Estimates for ideal, clean interfaces

compound & method & remark & work of separation (WoS) [J/m^2] \\
\hline
Mo$_2$GaC(0001)/TbNiSb(110) junction & ML-r2SCAN+rVV10 & this method failed a lab check: work of separation & 3.28 \\
YMg(111)/MnIr(112) junction & ML-r2SCAN+rVV10 & - & 3.38 \\
Au(111)/SnNb$_2$O$_6$(100) junction & ML-r2SCAN+rVV10 & this method failed a lab check: work of separation & 0.64 \\
Pm-3m SrTl(100) on F-43m CuI(100) & ML-r2SCAN+rVV10 & this method failed a lab check: work of separation & 1.14 \\
TiIr$_3$(110)/CuGaSe$_2$(110) junction & ML-r2SCAN+rVV10 & this method failed a lab check: work of separation & 2.71 \\
Cr(110)/NbSe$_3$(001) junction & ML-r2SCAN+rVV10 & - & 2.47 \\
Pd(111)/Be(0001) junction & ML-r2SCAN+rVV10 & - & 4.66 \\
HoTe(100)/hexagonal GaN(10$\bar{1}$0) junction & ML-r2SCAN+rVV10 & this method failed a lab check: work of separation & 1.37 \\
Mo$_2$N(101)/NbSe$_2$(0001) junction & ML-r2SCAN+rVV10 & - & 2.43 \\
NiSi$_2$(111)/K$_3$Sb(0001) junction & ML-r2SCAN+rVV10 & this method failed a lab check: work of separation & 0.85 \\
NdMg$_2$(110)/BaSnO$_3$(110) junction & ML-r2SCAN+rVV10 & this method failed a lab check: work of separation & 3.33 \\
PrB$_6$(111)/Li$_2$PdO$_2$(001) junction & ML-r2SCAN+rVV10 & this method failed a lab check: work of separation & 0.81 \\
Hf$_2$Si(001)/RuSi(100) junction & ML-r2SCAN+rVV10 & this method failed a lab check: work of separation & 5 \\
YNiSb(110)/ZrSe$_3$(001) junction & ML-r2SCAN+rVV10 & - & 1.16 \\
F-43m AlSb(110) on Pa-3 PtAs2(100) & ML-r2SCAN+rVV10 & - & 1.19 \\
YbHg(110)/HfB$_2$(10$\bar{1}$1) junction & ML-r2SCAN+rVV10 & - & 2.41 \\
P63/mmc ZrNi3(10-10) on I-42d CuInS2(110) & ML-r2SCAN+rVV10 & this method failed a lab check: work of separation & 2.18 \\
CoGe$_2$(110)/SrP(10$\bar{1}$0) junction & ML-r2SCAN+rVV10 & this method failed a lab check: work of separation & 1.74 \\
CsBr(110)/PbZrO$_3$(100) junction & ML-r2SCAN+rVV10 & - & 0.61 \\
Fm-3m Cu(111) on Pa-3 MgSe2(100) & ML-r2SCAN+rVV10 & this method failed a lab check: work of separation & 1.07 \\
Co$_2$AlSi$_2$(01$\bar{1}$1)/PbSe(100) junction & ML-r2SCAN+rVV10 & this method failed a lab check: work of separation & 0.94 \\
NbTe$_4$(111)/ZrB$_2$(10$\bar{1}$1) junction & ML-r2SCAN+rVV10 & - & 2.04 \\
HfSiS(001)/BAs(110) junction & ML-r2SCAN+rVV10 & this method failed a lab check: work of separation & 0.32 \\
Pnnm CrB4(001) on P6/mmm CoSn(20-21) & ML-r2SCAN+rVV10 & - & 3.19 \\